Estimates for ideal, clean interfaces

Within ML-r²SCAN+rVV10, L12-ordered CuAu3(100) on top of cubic AgBr(100) (remark: this method failed a lab check: work of separation) is found to have a work of separation of 1.28 J/m².
Within ML-r²SCAN+rVV10, hexagonal Mg(10-11) on top of fcc Cu(111) is found to have a work of separation of 2.32 J/m².
D0a Cu3Al(100) on top of cubic FeNi3(110) was studied in ML-r²SCAN+rVV10, where its work of separation equals 3.51 J/m².
hexagonal VP(10-10) on top of monoclinic Ni3Sn4(001) was studied in ML-r²SCAN+rVV10, where its work of separation equals 1.79 J/m².